Surrogate-model predictions

{"formula": "monoclinic HfO2", "case": "nearest-neighbour configuration of Co at an interstitial site and substitutional Zr on the Hf site", "xc": "ML-estimated HSE06", "binding energy in the neutral charge state [eV]": 0.08}
{"formula": "MgO", "sg": "Fm-3m", "case": "Na on Mg's site next to Sr on Mg's site", "xc": "ML-HSE06", "stabilization energy of the pair in Na_Mg(0) + Sr_Mg(+1) → Na_Mg–Sr_Mg(+1) [eV]": 0.58}
{"formula": "HfZrO4", "sg": "Pc", "case": "nearest-neighbour pair of C occupying one Zr site and an interstitial Li atom, an ordered alloy", "xc": "ML-estimated HSE06", "binding energy in the neutral charge state [eV]": 2.13}
{"formula": "alpha-Al2O3", "sg": "R-3c", "case": "missing Al atom beside S replacing an O atom", "xc": "surrogate HSE06", "binding energy evaluated at the valence band's top [eV]": 5.75}
{"formula": "monoclinic ZrO2", "sg": "P21/c", "case": "interstitial K and the Cd_Zr substitutional defect side by side", "xc": "ML-estimated HSE06", "binding energy of the complex formed via Cd_Zr(-2) + K_i(+1) → Cd_Zr–K_i(-1) [eV]": 0.94}
{"formula": "hexagonal BN", "case": "nearest-neighbor pair of oxygen at a nitrogen site and gallium substituting for boron", "xc": "surrogate HSE06", "charge-neutral pair binding energy [eV]": 2.52}
{"formula": "wurtzite BeO", "case": "substitutional Sr on the Be site immediately neighbouring Cu at a site normally held by Be", "xc": "ML-predicted HSE06", "binding energy (positive if they attract) (Cu_Be(-1) + Sr_Be(-2) → Cu_Be–Sr_Be(-3)) [eV]": 0.11}
{"formula": "α-quartz GeO2", "sg": "P3121", "case": "interstitial Li beside a Cu_i interstitial", "xc": "ML-estimated HSE06", "energy lowering upon pairing, Cu_i(+1) + Li_i(+1) → Cu_i–Li_i(+2) [eV]": -0.51}
{"formula": "alpha-GaN", "case": "As atom occupying a N site next to F at a N site", "xc": "ML-estimated HSE06", "binding energy (positive if they attract) (As_N(0) + F_N(0) → As_N–F_N(0)) [eV]": 0.84}
{"formula": "wurtzite AlN", "case": "H_i defect and the Fe_i defect on neighbouring sites", "xc": "estimated HSE06", "binding energy at E_F = mid-gap [eV]": 0.36}
{"formula": "β-Si3N4", "case": "Al at a Si site next to Zr in place of one Si atom", "xc": "ML-estimated HSE06", "binding energy for E_F pinned at mid-gap [eV]": -0.03}
{"formula": "zinc-blende InP", "sg": "F-43m", "case": "extra Co atom between lattice sites adjacent to Se substituting for P", "xc": "ML-HSE06", "binding energy (positive if they attract) (Se_P(+1) + Co_i(+1) → Se_P–Co_i(+2)) [eV]": -0.36}
{"formula": "α-quartz SiO2", "case": "one F atom in place of a host O atom in the first coordination shell of Cr at an interstitial site", "xc": "ML-estimated HSE06", "binding energy for all-neutral constituents [eV]": 2.1}
{"formula": "C-type Y2O3", "case": "Li atom at an interstitial site beside a Hf_Y substitution", "xc": "ML-predicted HSE06", "binding energy (Fermi level at the conduction band's bottom) [eV]": 0.12}
{"formula": "germanium", "case": "F_i-Li_i pair", "xc": "surrogate HSE06", "charge-neutral pair binding energy [eV]": 1.3}
{"formula": "rutile SnO2", "case": "Be_Sn-Be_Sn pair", "xc": "ML-predicted HSE06", "defect-pair binding energy for Be_Sn(-1) + Be_Sn(-1) → Be_Sn–Be_Sn(-2) [eV]": 0.87}
{"formula": "hexagonal La2O3", "case": "Ge_La-W_La complex", "xc": "surrogate HSE06", "energy lowering upon pairing, Ge_La(-3) + W_La(-3) → Ge_La–W_La(-6) [eV]": -0.11}
{"formula": "4H-SiC", "sg": "P63mc", "case": "C on Si's site next to Fe on Si's site", "xc": "estimated HSE06", "energy gain upon C_Si(0) + Fe_Si(-1) → C_Si–Fe_Si(-1) [eV]": 0.24}
{"formula": "2H-WSe2", "sg": "P63/mmc", "case": "scandium in place of one tungsten atom next to a Zr_W substitution", "xc": "ML-predicted HSE06", "binding energy, neutral complex from neutral partners [eV]": 0.72}
{"formula": "zinc-blende ZnSe", "case": "F_i-Li_i complex", "xc": "ML-estimated HSE06", "stabilization energy of the pair in F_i(-1) + Li_i(+1) → F_i–Li_i(0) [eV]": 0.63}
{"formula": "C", "sg": "Fd-3m", "case": "Mg on C's site next to interstitial Cl", "xc": "ML-estimated HSE06", "binding energy for all-neutral constituents [eV]": 4.92}
{"formula": "ZB GaAs", "case": "Cl_As-Re_Ga complex", "xc": "ML-estimated HSE06", "energy gain upon Cl_As(+1) + Re_Ga(0) → Cl_As–Re_Ga(+1) [eV]": 0.95}
{"formula": "2H-MoS2", "sg": "P63/mmc", "case": "Be on Mo's site next to P on S's site", "xc": "ML-estimated HSE06", "binding energy when E_F lies at the conduction band's bottom [eV]": -0.95}
{"formula": "beta-Ga2O3", "sg": "C2/m", "case": "Si-on-Ga substitution and Si substituting for Ga on neighbouring sites", "xc": "surrogate HSE06", "neutral-state association energy [eV]": -0.3}
{"formula": "orthorhombic Si2N2O", "case": "Ga_O-La_Si complex", "xc": "ML-estimated HSE06", "pair binding energy at total charge -1 [eV]": 1.18}
{"formula": "wurtzite ZnO", "case": "Na on Zn's site next to interstitial Ni", "xc": "estimated HSE06", "charge-neutral pair binding energy [eV]": 3.16}